Machine-learning estimates for known or invented materials (not calculations)

With ML-HSE06, we obtain for S-site N (NS) in Sb<sub>2</sub>Te<sub>2</sub>S in R-3m, rhombohedral (remark: further charges may be stable) a (0/1-) acceptor level above the valence band of 0.00 eV.
With ML-r2SCAN, we obtain for an isolated Zr impurity in bcc chromium metal a dissolution energy from the elemental solute of 1.79 eV.
With ML-RPBE, we obtain for tantalum monocarbide (100) in Fm-3m, cubic a RPBE ΔE<sub>ads</sub>(*S) of -0.86 eV.
With ML-r2SCAN, we obtain for non-crystalline Si<sub>32.5</sub>Al<sub>1</sub>O<sub>66.5</sub> (remark: a learned potential made the glass) a predicted electronic band gap taking tail states into account of 5.24 eV.
Calculations on Gd2Mo2C3 in C2/m with ML-r2SCAN yield a room-temperature resistivity of 64 micro-ohm cm.
Calculations on amorphous Ge44In19Se37 with ML-r²SCAN with HSE06's shift (remark: a learned potential made the glass; this method failed a lab check) yield a predicted Tauc gap of 0.44 eV.
With ML-r2SCAN, we obtain for HfNiSi<sub>2</sub> in P4/nmm, tetragonal a modulus of rigidity (G) of 96 GPa.
Calculations on amorphous Mg51Al40Ti9 oxide with ML-r2SCAN (remark: a learned potential made the glass) yield a total dielectric constant (electronic + ionic) of 10.4.
Calculations on 2L-CuSe with ML-r²SCAN+rVV10 (remark: this method failed a lab check) yield an ideal work of separation of 0.374 J/m².
With ML-r2SCAN, we obtain for CuMn<sub>3</sub> in Fm-3m, cubic (remark: without LO-TO splitting) a highest Γ-point phonon frequency of 236 cm^-1.
Calculations on a CuAu (101)/calcium titanate (100) (orthorhombic perovskite type) stack with ML-r²SCAN+rVV10 with HSE06 band edges yield a Schottky barrier height for electrons of 0.39 eV.
With ML-r²SCAN+rVV10, we obtain for non-crystalline Al<sub>21.4</sub>Si<sub>10.5</sub>Na<sub>10.1</sub>O<sub>58.1</sub> (remark: a learned potential made the glass) an E<sub>form</sub> of -3.00 eV per atom.
Calculations on Mn<sub>2</sub>CrTe<sub>3</sub> (010) in Ibam, orthorhombic with ML-r2SCAN yield an ionization energy of 5.22 eV.
With ML-r²SCAN+D3, we obtain for non-crystalline GaGeSeS (atomic ratio Ga:Ge:Se:S = 11:17:63:9) (remark: a learned potential made the glass) an E<sub>form</sub> of -0.24 eV per atom.
With ML-r2SCAN, we obtain for CaCdBe(SO<sub>4</sub>)Br<sub>4</sub> (100) in I-4m2, tetragonal an ionization energy of 7.33 eV.
Calculations on the interchange of one Zn atom and one Cu atom in ThCu<sub>4</sub>Zn<sub>2</sub> in I4/mmm, tetragonal (charge: 0) with ML-r2SCAN yield an energy required to interchange two atoms on nearby lattice sites of 0.23 eV.